| Crystal | Symmetry | Method | Result |
|---|---|---|---|
| GdAlIn intermetallic | P6₃/mmc | ML-r²SCAN | resistivity scaling figure of merit ρλ for the best axis 14.8 ×10⁻¹⁶ Ω m² |
| lutetium aluminum oxide (LuAlO₂) | R3̄m | ML-r²SCAN | gravimetric heat capacity at constant volume (298 K) 0.333 J g⁻¹ K⁻¹ |
| magnesium cobalt hydride (Mg₃CoH₇) | P6₃/mmc | ML-r²SCAN | single-crystal elastic constant C33 142 GPa |
| Y₃Cu₅ intermetallic | Cmmm | ML-r²SCAN | mean sound velocity v_m 2.00 km s⁻¹ |